Formula & Symmetry & Functional & Debye temperature [K] \\
\hline
Ti$_3$VN & Pm-3m & ML-r²SCAN & 626 \\
MgMn$_2$NbO$_6$ & P1 & ML-r2SCAN+U & 561 \\
Ti$_6$PdSn$_2$ & P-62m & ML-r²SCAN & 358 \\
Sc$_4$NiRu & P4/mmm & ML-r²SCAN & 361 \\
Gd$_5$Lu$_3$O$_{12}$ & I2$_1$2$_1$2$_1$ & ML-r2SCAN+U & 374 \\
CsRu$_2$Si$_2$ & P4/mmm & ML-r²SCAN & 263 \\
Ta$_{28}$Cu$_7$As$_7$Pd$_8$C$_{15}$ & P-1 & ML-r²SCAN & 371 \\
BaSc2Ge4 & Immm & ML-r²SCAN & 316 \\
TiNb$_4$Pd$_5$ & P4/mmm & ML-r²SCAN & 378 \\
As$_9$SeO$_{25}$ & Cmce & ML-r2SCAN+U & 577 \\
Ca$_3$Ag$_3$In$_8$ & Immm & ML-r²SCAN & 238 \\
Mg4Ru3Al & R-3m & ML-r²SCAN & 416 \\
LaBaNi$_4$Mg$_2$ & Pmm2 & ML-r²SCAN & 248 \\
muriate of potash (KCl) & Fm-3m & ML-r2SCAN+rVV10 & 251 \\
Y$_4$Mg$_3$Cu$_2$ & C2/m & ML-r²SCAN & 260 \\
PdAlTe$_3$ & Cmc2$_1$ & ML-r²SCAN & 174 \\
Ti$_3$RhGa$_2$ & P4/mmm & ML-r²SCAN & 422 \\
Zn$_2$La$_2$O$_5$ & R3m & ML-r²SCAN & 361 \\
Nb$_3$Mn$_8$Ru & P3m1 & ML-r²SCAN & 457 \\
Ba$_{10}$Ti$_5$Mn$_8$Al$_5$Rh$_{12}$ & P-6m2 & ML-r²SCAN & 223 \\
V$_3$Te$_2$Se$_2$ & C2/m & ML-r2SCAN+rVV10 & 310 \\
Zn3MgS4 & I-42m & ML-r²SCAN & 355 \\
Si$_4$CrO$_8$ & C2/c & ML-r2SCAN+U & 503 \\
BaRhPtSn$_2$ & P4/nmm & ML-r²SCAN & 218 \\
LuCoF6 & C2 & ML-r2SCAN+U & 314 \\
YSc$_2$MgC & P4/mmm & ML-r²SCAN & 500 \\
cadmium tin nitride (CdSnN$_2$) & I-42d & ML-r²SCAN & 361 \\
ThTi$_6$CuIr$_3$ & P-42m & ML-r²SCAN & 297 \\
Ba$_2$Zn$_3$Al$_4$Si & R-3m & ML-r²SCAN & 319 \\
Mg$_3$V$_2$Se$_8$ & R-3m & ML-r2SCAN+rVV10 & 229 \\
BaIn$_3$SiPd$_5$ & P4/mmm & ML-r²SCAN & 222 \\
PdLi6Zn6 & Immm & ML-r²SCAN & 320 \\